Estimates from a network trained on simulations for materials that may not exist (not simulated directly)

Calculations on the In0.4375Al0.5625As0.75P0.25–InAs0.9375Sb0.0625 heterointerface grown on InP(001) with ML-HSE06 + spin-orbit coupling (remark: this method failed a lab check) yield a CBM of the second layer relative to the first layer of -0.89 eV.
Calculations on a Zr5Ge3/GaN(10-10) stack with ML-DFT (r2SCAN) yield an interfacial energy of 0.69 J/m2.
With ML-r2SCAN with HSE06's shift, we obtain for amorphous Al–B–Zr–Ca–O (22.4 at.% Al, 9.6 at.% B, 4 at.% Zr, 4 at.% Ca and 60 at.% O) (remark: a learned potential made the glass; this method failed a lab check) a predicted Tauc optical gap of 5.79 eV.
With ML-r2SCAN+rVV10 with HSE06 band edges, we obtain for AgAlO2(10-10) [P63/mmc] on a CuInS2(110) [I-42d] substrate a VBM of the film relative to the substrate of -1.42 eV.
Calculations on Na2Er7Se2 in Imm2 with ML-DFT (r2SCAN) (remark: 4f levels left out) yield a predicted bandgap energy of 0.00 eV.
Calculations on W with H in solid solution (550 K) with ML-DFT (r2SCAN) yield a Gibbs energy of GB segregation of -1.43 eV.
Calculations on BiHgIn3CdTe8 in Cm with ML-r2SCAN and r2SCAN+rVV10 yield an ε_s of 19.1.
With ML-DFT (r2SCAN), we obtain for the (011) surface of S in P21 a surface energy per unit area of 0.08 J/m2.
Calculations on PbTiO3(100) [Pm-3m] on top of Cu2CdSiS4(010) [Pmn21] with ML-r2SCAN+rVV10 (remark: this method failed a lab check) yield an ideal work of separation (W_sep) of 0.62 J/m2.
Calculations on the neutral S vacancy in Sc6GeS4 in Cmcm (S-rich) with ML-DFT (r2SCAN) yield an energy of formation of 4.43 eV.
Calculations on amorphous Ga15Ge4Se68S13 with ML-r2SCAN+D3 (remark: a learned potential made the glass) yield a formation energy of -0.18 eV/atom.
With ML-DFT (r2SCAN), we obtain for amorphous Nb–Al–Ti–O (22.2 at.% Nb, 6.8 at.% Al, 1.8 at.% Ti and 69.2 at.% O) (remark: a learned potential made the glass) a DC dielectric constant of 18.8.
Calculations on Ce(001) deposited on rutile-type TiO2(101) with ML-r2SCAN+rVV10 with HSE06 band edges yield an n-type barrier height of 0.31 eV.
With ML-DFT (r2SCAN), we obtain for WNb deposited on Al2O3 (remark: a learned potential made the glass) a work of adhesion W_ad for rigid separation of 2.72 J/m2.
With ML-r2SCAN+rVV10, we obtain for amorphous Ge4Te61Se35 (remark: a learned potential made the glass) a material density of 5.27 g/cm3.
With ML-DFT (r2SCAN), we obtain for W15Hf6Li6C28 in Pmma a shear modulus μ of 189 GPa.
With ML-DFT (r2SCAN), we obtain for IrTi3Se in Fmmm a predicted bandgap energy of 0.00 eV.
Calculations on Mn13Al4Sb2Sn2O28 in C2/m with ML-r2SCAN+U (remark: without LO-TO splitting) yield a highest Γ-point phonon frequency of 761 1/cm.
Calculations on the K0.5Na0.5TaO3–AgNbO3 heterointerface grown on BaSnO3(001) with an ML model of a dielectric-dependent hybrid + spin-orbit coupling (remark: this method failed a lab check) yield a CBM of the second layer relative to the first layer of -0.69 eV.
With ML-DFT (r2SCAN), we obtain for BaSnAs2O8 in C2/m a m_h* of 2.72 m0.
With ML-r2SCAN+rVV10, we obtain for WCaO4 in Cmcm an average lattice thermal conductivity κ_L at 300 K without isotope scattering (Boltzmann transport equation, r2SCAN) of 5.6 W/mK.
With ML-r2SCAN+rVV10 with HSE06 band edges, we obtain for Gd2O3(110) [Ia-3] on a GdAlO3(001) [Pnma] substrate (remark: 4f levels left out) a VBM of the film relative to the substrate of 0.16 eV.
Calculations on a Zn/4H-SiC(0001) stack with ML-r2SCAN with HSE06 band edges (remark: this method failed a lab check) yield an n-type barrier height of 1.43 eV.
With ML-r2SCAN with hybrid band edges, we obtain for GaN covered by Ho0.7Ba0.3O1.35 (remark: a learned potential made the glass; this method failed a lab check; 4f levels left out) a conduction band offset (insulator minus the semiconductor) of 1.36 eV.
With ML-DFT (r2SCAN), we obtain for a (110)-oriented NbRuRhO6 surface in I-4m2 a surface energy per unit area of 1.28 J/m2.
With ML-r2SCAN+rVV10, we obtain for ReB2 in P63/mmc an average linear thermal expansion coefficient at 300 K of 4.0 ppm/K.
Calculations on Ni24Cu2AlTa2Y6 in P-42m with ML-DFT (r2SCAN) yield a ħω_p of 2.29 eV.
With ML-DFT (r2SCAN), we obtain for the Cr–Sc antisite pair in Cr2Sc2Ag3Sb2O5 in Pmmm (charge: 0) a site-exchange energy for two neighboring atoms of 1.81 eV.
Calculations on Fe2CdTe4Se in P21/m with ML-hybrid DFT (HSE06) yield a predicted bandgap energy of 0.00 eV.
With ML-hybrid DFT (HSE06), we obtain for GaZn2PN4 in Pc a predicted bandgap energy of 4.09 eV.
With ML-hybrid DFT (HSE06), we obtain for MgAg4F6 in R-3c a predicted bandgap energy of 2.75 eV.
Calculations on the LaAl0.75Sc0.25O3–Sr0.5Pb0.5Zr0.5Sn0.5O3 heterointerface grown on BaHf0.75Ti0.25O3(001) with an ML model of a dielectric-dependent hybrid + spin-orbit coupling (remark: this method failed a lab check) yield a CBM of the second layer relative to the first layer of -0.85 eV.